Machine-learning estimates, not calculations

* cubic SrO(100) covered by monoclinic NbSe3(10-1): estimated r²SCAN+rVV10 (remark: this method failed a lab check: work of separation) W_sep 0.37 J/m^2
* tetragonal BaMoO4(001) covered by hexagonal Tc(0001): estimated r²SCAN+rVV10 (remark: this method failed a lab check: work of separation) W_sep 1.17 J/m^2
* tetragonal NbRu(111) covered by B2 PrCd(110): estimated r²SCAN+rVV10 W_sep 3.41 J/m^2
* m-LaVO4(010) covered by orthorhombic NbB(010): estimated r²SCAN+rVV10 (remark: this method failed a lab check: work of separation) W_sep 2.2 J/m^2
* monoclinic CaGa4O7(100) covered by trigonal Ag2F(10-10): estimated r²SCAN+rVV10 (remark: this method failed a lab check: work of separation) W_sep 1.3 J/m^2
* hexagonal ZnS(10-10) covered by hexagonal GaN(0001)A: estimated r²SCAN+rVV10 W_sep 1.06 J/m^2
* tetragonal SrS2(112) covered by cubic GaSb(100): estimated r²SCAN+rVV10 W_sep 0.67 J/m^2
* M-GdNbO4(010) covered by fcc Cu(111): estimated r²SCAN+rVV10 (remark: this method failed a lab check: work of separation) W_sep 0.78 J/m^2